Calculated results with some random noise added

* m-HfO₂, sulfur-oxygen pair (S_{O}–Oᵢ): approximate HSE06 (remark: S_O–O_i(+4) has rearranged away from the named sites; S_O–O_i(+2) has rearranged away from the named sites) ε(+4/+2) − E_v 1.48 eV